Predictions of a model fitted to DFT for known or invented materials (not first-principles results).

Calculations on the Cu vacancy in CuHg2AlSe4 (#82) with ML-DD-RSH-CAM (remark: further charges may be stable) yield a transition level above valence band (0/-1) of 0.1 eV.
With ML-r2SCAN meta-GGA, we obtain for C11H9N3O2 (#4) (at 300 K) an isotopically pure lattice thermal conductivity of 1.6 W/(m K).